Estimated by a model fitted to DFT

formula  symmetry  system  functional  remark  result
ordered Hf0.5Zr0.5O2  Pc, No. 7  C_Hf–Na_Zr, an ordered alloy  ML-hybrid DFT (HSE06)  -  E_bind (energy cost of separating the pair) for C_Hf^{•} + Na_Zr^{×} -> (C_Hf–Na_Zr)^{•} 1.63 eV
zinc-blende Si0.5Ge0.5  -  N_Ge–P_Ge, an ordered alloy  estimated hybrid DFT (HSE06)  -  E_bind (energy cost of separating the pair) for N_Ge^{×} + P_Ge^{•} -> (N_Ge–P_Ge)^{•} 0.18 eV
cubic yttria  Ia-3, No. 206  Al_Y–Cu_i  surrogate hybrid DFT (HSE06)  shallow levels aren't counted  Ec − ε(+1/+2) 3.35 eV
HfO2  P21/c  Be migration by the vacancy mechanism, monoclinic, on Hf's site, paired with a vacancy of Hf, charge -6  ML-predicted DFT (r2SCAN)  -  migration barrier 1.82 eV
bixbyite indium(III) oxide  -  interstitial C neighboring interstitial vanadium  ML-hybrid DFT (HSE06)  -  E_bind (energy cost of separating the pair) for neutral defects 1.59 eV
ZB gallium(III) arsenide  -  Fe_Ga–Sc_Ga  ML-predicted hybrid DFT (HSE06)  -  E_bind (energy cost of separating the pair) for Fermi energy at mid-gap 0.05 eV
rhombohedral yttrium oxyfluoride  -  diffusion of the Cd_Y-V_Y complex, 4- charge state  ML-estimated DFT (r2SCAN)  -  migration barrier 2.81 eV
SiC  F-43m  In migration by the vacancy mechanism, 3C, on C's site, paired with a vacancy of C, charge -1  estimated DFT (r2SCAN)  -  migration barrier 5.67 eV
wurtzite gallium(III) nitride  P6_3mc, No. 186  interstitial Cl neighboring interstitial vanadium  ML-predicted hybrid DFT (HSE06)  shallow levels aren't counted  Ec − ε(+3/+4) 2.63 eV
zinc-blende indium(III) phosphide  -  B_In–Fe_i  ML-estimated hybrid DFT (HSE06)  shallow levels aren't counted  ε(0/+1) − Ev 1.05 eV
alpha-quartz silicon dioxide  -  Al_Si–O_i  ML-estimated hybrid DFT (HSE06)  -  E_bind (energy cost of separating the pair) for Al_Si′ + O_i′′ -> (Al_Si–O_i)′′′ -1.47 eV
rhombohedral LaAlO3  R-3c  C on O's site next to Ni on La's site  ML-estimated hybrid DFT (HSE06)  shallow levels aren't counted  ε(−1/+1) − Ev 3.19 eV
α-Al2O3  R-3c  Mg on Al's site next to interstitial Li  estimated hybrid DFT (HSE06)  shallow levels aren't counted  ε(0/+1) − Ev 0.34 eV
rutile germania  P4_2/mnm, No. 136  Mo_Ge–Sc_Ge  estimated hybrid DFT (HSE06)  -  E_bind (energy cost of separating the pair) for Mo_Ge^{×} + Sc_Ge′ -> (Mo_Ge–Sc_Ge)′ 0.24 eV
2H-WSe2  P63/mmc  interstitial C next to interstitial Co  surrogate hybrid DFT (HSE06)  -  E_bind (energy cost of separating the pair) for Fermi energy at the conduction band edge 1.2 eV
diamond cubic silicon  -  Ge_Si–Mg_Si  estimated hybrid DFT (HSE06)  shallow levels aren't counted  ε(−1/0) − Ev 0.5 eV
antiferrodistortive STO  -  Mo_Ti–Zr_Ti  ML-hybrid DFT (HSE06)  shallow levels aren't counted  Ec − ε(0/+1) 0.31 eV
zircon-type ZrSiO4  -  interstitial Hf diffusion, 2+ charge state  ML-predicted hybrid DFT (HSE06)  -  migration barrier 0.58 eV
InGaZnO4 (IGZO)  P2/m, No. 10  Sr_In–Zn_Ga, an ordered alloy  surrogate hybrid DFT (HSE06)  -  E_bind (energy cost of separating the pair) for neutral defects 0.23 eV
hexagonal BN  -  Mn in an interstitial position paired with a Cu dopant on a B site  ML-estimated hybrid DFT (HSE06)  -  E_bind (energy cost of separating the pair) for Cu_B′ + Mn_i^{•} -> (Cu_B–Mn_i)^{×} 3.54 eV